* lithium beryllium zinc arsenide (Li3Be2ZnAs3) (P3m1, no. 156), antisite Zn on the As sublattice: ML-HSE (remark: further charges may be stable) acceptor level (0/-1) above E_v 0.66 eV
* Immm LiC (101) on top of Fm-3m PbSe (100): ML-r2SCAN+rVV10 with HSE06 band edges valence band lineup (LiC measured from PbSe) -2.69 eV
* Zn (0001)/ZrNCl monolayer contact: ML-r2SCAN+rVV10 work of separation without relaxation 0.31 J m-2
* amorphous Ta0.7Ge0.3O2.35 on monolayer WS2: ML-r2SCAN with hybrid band edges (remark: a learned potential made the glass; this method failed a lab check) conduction band lineup (Ta0.7Ge0.3O2.35 measured from WS2) 0.81 eV
* titanium tin oxide (TiSnO4) (I4_1md, no. 109), Ni-on-Ti substitution: ML-DD-RSH-CAM (remark: further charges may be stable) acceptor level (0/-1) above E_v 1.39 eV
* Ba4Ga2Sn3Ir4Pd3 (Cm, no. 8), neutral vacant Ir site, Ir-rich: ML-r²SCAN defect formation enthalpy ΔH_f 0.51 eV
* neodymium lutetium oxide (NdLuO3) (Pnma, no. 62): ML-HSEsol ε(0) 28.6
* Mg8Ir2Cu (C2/m): ML-PBEsol with spin–orbit coupling ρ(300 K) 19.0 μΩ-cm
* Zn(0001) on LaScO3(100) (orthorhombic perovskite structure): ML-r2SCAN+rVV10 (remark: this method failed a lab check) work of separation 0.87 J m-2
* yttrium manganese germanide (YMnGe) (P4/nmm, no. 129): ML-r²SCAN shear modulus G 61 GPa
* dysprosium zirconium titanium sulfide (Dy11ZrTiS20) (P2/m, no. 10): ML-r2SCAN+rVV10, from the Fermi surface average plasma frequency 0.69 eV
* silver rhodium oxide (AgRhO2) (Pna2_1, no. 33), F-on-O substitution: ML-r2SCAN with HSE06 band edges (remark: further charges may be stable) donor level (+1/0) above E_v 1.35 eV
* melt-quenched amorphous Si13.3B10.5Al9P3.2O64: ML-r2SCAN+rVV10 (remark: a learned potential made the glass) mass per unit volume 2.23 g/cm³
* R-3 CaSnO3 (01-12) covered by Pnma Ca2Si (100): ML-r2SCAN+rVV10 (remark: this method failed a lab check) work of separation 1.82 J m-2
* melt-quenched amorphous Nb20.3Si4.2Hf3.9Al1.8O69.7: ML-r2SCAN with HSE06's shift (remark: a learned potential made the glass; this method failed a lab check) estimated E_Tauc 4.30 eV
* CoSbN2F2 (C2/c, no. 15), at T = 300 K: ML-r2SCAN+U lattice thermal conductivity κ_l in the absence of isotopic disorder 7.2 W/m-K